Estimates, from a fitted model

Columns: ML-estimated bulk modulus [gigapascals]; ML-estimated θ_D [K]; ML-estimated enthalpy of formation [eV/at.]; ML-estimated coefficient of linear thermal expansion [×10⁻⁶ K⁻¹]
Cs4Pd0.7Pb0.3Br6: 13, 114, -1.66, 36
LiCoSi2O6 (C2/c): 120, 658, -2.61, 9
Na1.002Al0.274B0.75Si1.979O6: 90, 662, -2.99, 11
Sm0.25Mn0.75HO2: 110, 473, -1.99, 12
Pd2V3Ir: 220, 389, -0.31, 9
Sc5Ge2Hg4: 90, 272, -0.67, 13
CsAl2AgGeO6: 69, 344, -2.40, 7.8
Mn2.97Ni0.03V2O8: 110, 461, -2.29, 9
CaHf2MgO6: 170, 505, -3.64, 9
Ga9Fe9S16: 59, 311, -0.73, 12
Ca2.85Ba0.15Al2Si3S12 (Ia-3d): 60, 393, -1.50, 11
TmGa2Co: 110, 301, -0.59, 13
Mn2Ti4O (Fd-3m): 170, 453, -0.97, 11
LiNd(SiO3)2: 100, 518, -3.30, 10
Mg0.41Fe0.59CO3: 120, 579, -1.87, 12
W3P7: 220, 549, -0.41, 6.5
OBiSb: 64, 191, -0.69, 15
SrO0.2S0.8 (Fm-3m): 59, 310, -2.52, 14
SrPt2.97Zn0.03Si0.48: 150, 223, -0.80, 11
Pd7C3: 180, 271, 0.10, 12
Fe(SbSe2)2: 32, 176, -0.30, 14
EuVSe4: 41, 182, -1.17, 14
Mn4B3 (C2/c): 230, 727, -0.39, 10
Au0.1Pd0.9Te2: 63, 207, -0.29, 14
Ta2MnB2: 280, 548, -0.71, 6.9
Zr3P4: 130, 422, -1.33, 10
NdFeAsO0.86F0.14: 100, 315, -1.94, 14
Si2SnAs3: 43, 263, -0.14, 11
SrMn2Bi2: 37, 185, -0.38, 14
Ca2LuTaAl2O9: 150, 500, -3.47, 7.5
Mn3In10 (P63/mmc): 56, 214, -0.05, 21
Sm2Mn2O7: 200, 528, -2.89, 8